Read every value below as a machine-learned estimate of what the stated method would give, not as a calculation or measurement. Some random noise has been added.

As for an empty Ga lattice site with the Na interstitial as its nearest neighbour in zinc-blende GaP, the pair binding energy (energy of the isolated neutral defects minus that of the neutral pair) with ML-HSE06 comes out at about 3.4 eV.
This section concerns one Mo atom in an interstitial position and one Pt atom in an interstitial position on neighbouring sites in TiO2 (I41/amd), whose binding energy (energy released when two neutral defects form a neutral pair) in ML-HSE06 is 0.88 eV.
The pair stabilization energy (energy saved by combining two neutral defects into a neutral complex) for a complex of one Ba atom in place of a host Si atom and substitutional Br on the O site at nearest-neighbour separation in zircon, ZrSiO4, according to ML-HSE06, is 6.3 eV.
Evaluating the pair dissociation energy (energy needed to split the neutral pair into isolated neutral defects) for a defect pair in β-Ga2O3 with N occupying one O site next to Zr at an interstitial site with ML-HSE06 gives about 3.55 eV.
